Estimates for ideal, clean interfaces

Q: What does surrogate r2SCAN+rVV10 give for the Ba2Nb5O9 (001) (P4/mmm)/silver (111) (Fm-3m) interface?
A: The interface separation energy is 1.1 J/m².

Q: What does surrogate r2SCAN+rVV10 give for the gold (100) (Fm-3m)/cesium peroxide (011) (Immm) interface (remark: this method failed a lab check: work of separation)?
A: The interface separation energy is 0.5 J/m².

Task: estimate the surrogate r2SCAN+rVV10 result for the silver (100) (Fm-3m)/ruthenium diarsenide (101) (Pnnm) interface (remark: this method failed a lab check: work of separation).
Answer: interface separation energy 1.9 J/m²

Q: What does surrogate r2SCAN+rVV10 give for the LaGa2 (10-11) (P6/mmm)/sodium selenide (110) (Fm-3m) interface (remark: this method failed a lab check: work of separation)?
A: The interface separation energy is 0.7 J/m².

Task: estimate the surrogate r2SCAN+rVV10 result for the barium hydride bromide (001) (P4/nmm)/HgCdTe2 (001) (P-4m2) [zincblende (100)] interface.
Answer: interface separation energy 0.4 J/m²

Q: What does surrogate r2SCAN+rVV10 give for I4/mmm TiGa3(001) on P63mc GaN(10-10) (remark: this method failed a lab check: work of separation)?
A: The interface separation energy is 2.1 J/m².

Q: What does surrogate r2SCAN+rVV10 give for Fm-3m Pd(111) on I222 Ag2BaSnS4(010) (remark: this method failed a lab check: work of separation)?
A: The interface separation energy is 1.7 J/m².

Task: estimate the surrogate r2SCAN+rVV10 result for the hafnium oxide (001) (P4_2/nmc)/scandium niobate (110) (P2/c) interface.
Answer: interface separation energy 1.5 J/m²

Task: estimate the surrogate r2SCAN+rVV10 result for the HoHg (100) (Pm-3m)/rhodium (111) (Fm-3m) interface.
Answer: interface separation energy 4.4 J/m²

Task: estimate the surrogate r2SCAN+rVV10 result for Pm-3m Rb3AuO(100) on I-42d SiO2(001).
Answer: interface separation energy 1.4 J/m²

Q: What does surrogate r2SCAN+rVV10 give for gallium (010) on top of ζ-Fe2N-type dimolybdenum carbide (110) (remark: this method has passed no lab check, and failed one on pairs that react)?
A: The work of interfacial separation per unit area is 3.4 J/m².

Task: estimate the surrogate r2SCAN+rVV10 result for the copper diselenide (001) (Pnnm)/gadolinium aluminate (110) (Pnma) interface (remark: this method failed a lab check: work of separation).
Answer: interface separation energy 0.8 J/m²

Task: estimate the surrogate r2SCAN+rVV10 result for the rubidium auride oxide (110) (Pm-3m)/silicon (110) (Fd-3m) interface.
Answer: interface separation energy 0.7 J/m²

Q: What does surrogate r2SCAN+rVV10 give for the CuAl (11-2) (C2/m)/SrMg (100) (Pm-3m) interface?
A: The interface separation energy is 2.1 J/m².

Task: estimate the surrogate r2SCAN+rVV10 result for Li(110) on O-ended PtCoO2(0001) (delafossite structure) (remark: this method has passed no lab check, and failed one on pairs that react).
Answer: work of interfacial separation per unit area 5.2 J/m²

Q: What does surrogate r2SCAN+rVV10 give for the CoPt (001) (P4/mmm)/BaAg5 (10-10) (P6/mmm) interface?
A: The interface separation energy is 2.7 J/m².